Surrogate-model predictions

At the surrogate r2SCAN+rVV10 level, P-6m2 MoP(0001) on R3m KBrO3(11-20) (remark: this method failed a lab check: work of separation) shows an interfacial work of separation of 5.2 J m⁻².
At the surrogate r2SCAN+rVV10 level, P6_3/mmc Ta4AlC3 (0001) with a P4/mmm TaRu (101) overlayer shows an interfacial work of separation of 4.9 J m⁻².